Output of a DFT surrogate for known or invented materials (not first-principles results)

When Al1 Ba2 Sb1 Te5 (Pnma) is calculated with ML-r2SCAN+rVV10, the electron effective mass is 0.57 m_e.
When LaNpO4 (P4/mmm) is calculated with ML-r2SCAN meta-GGA, the electron effective mass is 2.9 m_e.
We ran ML-r2SCAN+U on NaBaAlWO6 (Pca21) and found that its electron effective mass is 2.18 m_e.
We ran ML-r2SCAN+rVV10 on F4 O3 Rb2 W1 (Cmc2_1) and found that its electron effective mass is 14.7 m_e.
We ran ML-r2SCAN+rVV10 on Fr1 Na3 Rb2 Se9 Zr3 (P6_3/m) and found that its electron effective mass is 1.41 m_e.
We ran ML-r2SCAN meta-GGA on Au1 B1 F6 Li1 Zn1 (P4_2/mmc) and found that its electron effective mass is 1.33 m_e.
When C12H13BrO3S (P2_1) is calculated with ML-r2SCAN+rVV10, the electron effective mass is 6.5 m_e.
We ran ML-r2SCAN meta-GGA on rubidium potassium silver hydride (RbKAgH3) (R3) and found that its electron effective mass is 0.66 m_e.